| Compound | Space group | System | Method | Result |
|---|---|---|---|---|
| TaTl$_{2}$Te$_{2}$ | Pnma | Tl and Ta on each other's sites, charge: 0 | ML-r²SCAN+rVV10 | antisite pair formation energy (nearby sites) 2.60 eV |
| Ca$_{4}$P$_{2}$O | I4/mmm | - | ML-r²SCAN and r²SCAN+rVV10 | ε(0) 26.2 |
| KCu$_{2}$Br$_{3}$ | Pnma | - | ML-HSE06 | predicted band-gap energy 3.24 eV |
| Ba$_{2}$TmReO$_{6}$ | Fm$\bar{3}$m | - | ML-r²SCAN+U | plasma energy 1.82 eV |